A fitted model's guesses (not calculations)

Calculations on amorphous HfBON (32.2 at.% Hf, 4 at.% B, 51.1 at.% O and 12.8 at.% N) with ML-r2SCAN+rVV10 (remark: a learned potential made the glass) yield a density of 9.20 g/cm³. With ML-HSE06 + spin-orbit coupling, we obtain for the interface of AlP with Hg₀.₃₇₅Zn₀.₆₂₅Se₀.₆₂₅Te₀.₃₇₅ on a (001) GaAs substrate (remark: this method failed a lab check) a band offset CBM(second layer) − CBM(first layer) of -0.25 eV. Calculations on HfNb₂O₈Zn (space group No. 15) with ML-DFT (r2SCAN) yield a predicted bandgap energy of 3.84 eV. Calculations on GeHfLiO₆Ta (space group No. 143) with ML-r2SCAN, quasi-harmonic to first order yield an αV/3 at 300 K (r2SCAN) of 9.0 ppm/K.